Predictions of a model fitted to DFT for materials that may not exist:

BaCaLa2S2F6 (Pmma) | ML-r²SCAN, quasi-harmonic to first order | mean linear thermal expansion at 300 K by r2SCAN 17 10⁻⁶/K
LiSe (C2/m) | ML-r²SCAN+rVV10 | mean linear thermal expansion at 300 K 26 ppm/K
SiPtTa2Al3 (#187) | ML-r²SCAN, quasi-harmonic to first order | mean linear thermal expansion at 300 K by r2SCAN 8 10⁻⁶/K
LaTa2N4 (#121) | ML-r²SCAN, quasi-harmonic to first order | mean linear thermal expansion at 300 K by r2SCAN 6 10⁻⁶/K
Ba2TiGa3CoBiO11 (#28) | ML-r²SCAN, quasi-harmonic to first order | mean linear thermal expansion at 300 K by r2SCAN 9 10⁻⁶/K
TiPdAuZn (F-43m) | ML-r²SCAN, quasi-harmonic to first order | mean linear thermal expansion at 300 K by r2SCAN 15 10⁻⁶/K
Y4Mg7Ga2Ni33 (P21/c) | ML-r²SCAN | mean linear thermal expansion at 300 K 12 ppm/K
Ni5InSe (P4/mmm) | ML-r²SCAN, quasi-harmonic to first order | mean linear thermal expansion at 300 K by r2SCAN 14 10⁻⁶/K
Sr10Ga6B3ClO23 (#36) | ML-r²SCAN, quasi-harmonic to first order | mean linear thermal expansion at 300 K by r2SCAN 9 10⁻⁶/K
Hf2In5Ti2Al (P4/mbm) | ML-r²SCAN, quasi-harmonic to first order | mean linear thermal expansion at 300 K by r2SCAN 12 10⁻⁶/K
CaPd2 (#227) | ML-r²SCAN, quasi-harmonic to first order | mean linear thermal expansion at 300 K by r2SCAN 13 10⁻⁶/K
ZrGaSn (#63) | ML-r²SCAN, quasi-harmonic to first order | mean linear thermal expansion at 300 K by r2SCAN 12 10⁻⁶/K
Zr6In8Bi3 (#115) | ML-r²SCAN, quasi-harmonic to first order | mean linear thermal expansion at 300 K by r2SCAN 12 10⁻⁶/K
Si4Ge4Se5S5 (#11) | ML-r²SCAN, quasi-harmonic to first order | mean linear thermal expansion at 300 K by r2SCAN 14 10⁻⁶/K
Ca3(BO3)(PO4) (#2) | ML-r²SCAN | mean linear thermal expansion at 300 K 11 ppm/K
Sc2(CAg2)3 (#12) | ML-r²SCAN | mean linear thermal expansion at 300 K 15 ppm/K
RbBaTiTaO6 (#156) | ML-r²SCAN | mean linear thermal expansion at 300 K 11 ppm/K
C6H15N3O7 (#2) | ML-r²SCAN | mean linear thermal expansion at 300 K 20 ppm/K
Ac2O3 (#206) | ML-r²SCAN, quasi-harmonic to first order | mean linear thermal expansion at 300 K by r2SCAN 7 10⁻⁶/K
Co3Si (#225) | ML-r²SCAN | mean linear thermal expansion at 300 K 10 ppm/K
CoRh2Se4 (#227) | ML-r²SCAN | mean linear thermal expansion at 300 K 8 ppm/K
TiS2 (#164) | ML-r²SCAN+rVV10 | mean linear thermal expansion at 300 K 19 ppm/K
YGa3Co7 (#146) | ML-r²SCAN | mean linear thermal expansion at 300 K 13 ppm/K
KSrBiTeO6 (#4) | ML-r²SCAN, quasi-harmonic to first order | mean linear thermal expansion at 300 K by r2SCAN 11 10⁻⁶/K